Neither calculated nor measured, every value below is a machine-learned model's estimate of what the named method would find. Some random noise has been added.

Evaluating the segregation energy (best interface site versus semiconductor bulk, negative values favour pile-up) for substitutional N at an interface site in the Rh2Ge (Co2Si type)/Si(001) stack (remark: an idealized interface) with surrogate r2SCAN gives -1.64 eV.
Checked the surrogate r2SCAN segregation energy (final minus initial energy as the dopant leaves the semiconductor interior for the best interface site) for an extra Ru atom between lattice sites at the interface of SiGe(110) with an overlayer of Pt2Si (ThH2 type) (remark: an idealized interface) and got -2.3 eV.
At the surrogate r2SCAN level, the minimum segregation energy (interface minus semiconductor interior, at the most favourable site) for a single Hf interstitial sitting between the MoSi2 (MoSi2 type) film and the Ge(111) surface (remark: an idealized interface) is -2.7 eV.
The surrogate r2SCAN interface segregation energy (referenced to the dopant inside the semiconductor, negative if the best interface site attracts it) for one Cu atom in an interstitial position located at the SiGe(001)/RhSi boundary (remark: an idealized interface) is -2.0 eV.
The entry for the Cr interstitial at the Si(001) face beneath a layer of Ni2Ga3 (remark: an idealized interface) records the surrogate r2SCAN interfacial segregation energy (energy at the preferred interface site, taking the semiconductor interior as zero) as about -2.1 eV.
For the segregation energy per atom (most stable interface position minus a position inside the semiconductor) of the Hf2Pd/Si(001) heterointerface hosting one Zn atom in an interstitial position (remark: an idealized interface), surrogate r2SCAN yields -2.07 eV.
Using surrogate r2SCAN, we find that the segregation energy for the Ti interstitial at an interface site in the Hf3Ge2/Ge(110) stack (remark: an idealized interface) is -2.75 eV.
[surrogate r2SCAN] The best-site segregation energy (interface minus semiconductor interior) for the Al (fcc)/Si(001) heterointerface hosting interstitial Pd (remark: an idealized interface) is about -2.1 eV.
Going by surrogate r2SCAN, the segregation energy for a substitutional Be atom at the buried interface of amorphous SiO1.22N0.52-covered SiGe(001) (remark: an idealized interface; a learned potential made the glass) should be about -0.5 eV.
The short answer is that the surrogate r2SCAN best-site segregation energy (interface minus semiconductor interior) for a single C interstitial sitting between the Mo8P5 film and the Ge(001) surface (remark: an idealized interface) is -2.88 eV.
The table lists the surrogate r2SCAN interfacial segregation energy for interstitial Sc at the interface of GdSi2 on Si(110) (remark: an idealized interface) as -2.24 eV.
